Calculated results with some random noise added

According to approximate HSE06, a single B atom replacing Si and the C-on-Si substitution side by side in zinc-blende SiGe (an ordered alloy) (remark: B_Si–C_Si(-1) can rearrange into a lower defect; B_Si(-1) can rearrange into a lower defect; C_Si(0) can rearrange into a lower defect) has a complex binding energy with E_F at the conduction band's bottom of 0 eV.
According to approximate HSE06, a single Al atom replacing Hf as a nearest neighbour of Cu at an interstitial site in monoclinic HfO2 in P21/c has a binding energy (positive if they attract) (Al_Hf(-1) + Cu_i(+1) → Al_Hf–Cu_i(0)) of 0.84 eV.
According to approximate HSE06, the Al_Si-P_Si complex in 4H-SiC has a binding energy (positive if they attract) (between neutral defects) of 3.66 eV.
At the approximate HSE06 level, substitutional Zn on the Ga site and the V_P defect side by side in zinc-blende GaP (remark: v_P can rearrange into a lower defect) shows a fixed-charge binding energy (q = -2) of -0.16 eV.
According to approximate HSE06, substitutional C on the N sublattice paired with Mn substituting for Ga in wurtzite GaN has a fixed-charge binding energy for C_N(0) + Mn_Ga(+1) → C_N–Mn_Ga(+1) of 1.78 eV.
At the approximate HSE06 level, a single Hf atom replacing In with Zn occupying one Ga site as its nearest neighbour in crystalline InGaZnO4, with Ga and Zn ordered in rows shows a binding energy (attraction positive) for Hf_In(+1) + Zn_Ga(-1) → Hf_In–Zn_Ga(0) of 0.24 eV.
According to approximate HSE06, Y in place of one Al atom paired with the Al vacancy in α-Al2O3 in R-3c (remark: Y_Al–v_Al can rearrange into a lower defect; v_Al can rearrange into a lower defect) has a binding energy (positive if they attract) (Y_Al(0) + v_Al(0) → Y_Al–v_Al(0)) of 1.04 eV.
At the approximate HSE06 level, an empty Ga lattice site next to a single Si atom replacing Sb in zinc-blende GaSb (remark: Si_Sb–v_Ga can rearrange into a lower defect) shows a binding energy associated with Si_Sb(-1) + v_Ga(-1) + h⁺ → Si_Sb–v_Ga(-1) of 0.3 eV.
At the approximate HSE06 level, Mg substituting for Al paired with a vacant O site in rhombohedral LaAlO3 shows a fixed-charge binding energy (q = +2) of 0.2 eV.
According to approximate HSE06, K on Sn's site next to K on Sn's site in romarchite (SnO) has a binding energy at E_F = the valence band's top of -0.47 eV.
According to approximate HSE06, Zn at a Si site paired with a Si interstitial in Si-I (remark: Zn_Si–Si_i(0) has rearranged away from the named sites) has a neutral-state association energy of 3.59 eV.
At the approximate HSE06 level, a phosphorus atom occupying a silicon site next to a vacant oxygen site in α-quartz SiO2 (remark: the host may rearrange around P_Si–v_O(+2)) shows a fixed-charge binding energy for P_Si(+1) + v_O(+1) → P_Si–v_O(+2) of -0.26 eV.
According to approximate HSE06, the Ca_Zr substitutional defect and one Ti atom in place of a host Zr atom side by side in monoclinic ZrO2 (remark: the host may rearrange around Ca_Zr–Ti_Zr(0); the host may rearrange around Ca_Zr(0)) has a binding energy of the neutral pair of 0.12 eV.
At the approximate HSE06 level, a nearest-neighbor pair of interstitial hydrogen and fluorine replacing an oxygen atom in rutile SnO2 shows a binding energy associated with F_O(+1) + H_i(+1) → F_O–H_i(+2) of 0.04 eV.
At the approximate HSE06 level, a complex of Ge at an Al site and substitutional Li on the Al sublattice in wurtzite AlN shows an energy lowering upon pairing, Ge_Al(+1) + Li_Al(0) → Ge_Al–Li_Al(+1) of 0.17 eV.
At the approximate HSE06 level, the F interstitial in the first coordination shell of Al substituting for Ge in diamond-cubic Ge in Fd-3m shows a binding energy of the neutral pair of 1.65 eV.
According to approximate HSE06, a complex of a Be atom occupying an In site and Se on the P site in zinc-blende InP in F-43m has a binding energy (Fermi level at the valence band's top) of 0.52 eV.
At the approximate HSE06 level, a complex of substitutional W on the Hf sublattice and an Y_Hf substitution in HfZrO4 in Pc (an ordered alloy) shows a reaction energy gain for W_Hf(-1) + Y_Hf(-1) → W_Hf–Y_Hf(-2) of -0.27 eV.
According to approximate HSE06, the Li_Be-H_i pair in alpha-BeO has a binding energy of the complex formed via Li_Be(0) + H_i(+1) → Li_Be–H_i(+1) of -0.09 eV.
At the approximate HSE06 level, N on the B sublattice in the first coordination shell of the C-on-B substitution in h-BN in P63/mmc (remark: N_B(+2) may not be converged) shows a binding energy with the Fermi level at the valence band's top of -1.69 eV.
According to approximate HSE06, the nearest-neighbour configuration of the In-on-Ga substitution and Zn substituting for Ga in β-Ga2O3 has a binding energy of the -1 complex of -0.55 eV.
At the approximate HSE06 level, a nearest-neighbor pair of gallium substituting for arsenic and boron in place of one gallium atom in zinc-blende GaAs in F-43m (remark: B_Ga–Ga_As can rearrange into a lower defect) shows a complex binding energy, B_Ga(0) + Ga_As(-1) → B_Ga–Ga_As(-1) of 0.59 eV.
At the approximate HSE06 level, a complex of a Si_In substitution and titanium replacing an indium atom in bixbyite In2O3 in Ia-3 shows a binding energy for all-neutral constituents of -0.22 eV.
According to approximate HSE06, Cl on Te's site next to a vacancy of Zn in ZnTe in F-43m has a fixed-charge binding energy for Cl_Te(+1) + v_Zn(0) → Cl_Te–v_Zn(+1) of 0.32 eV.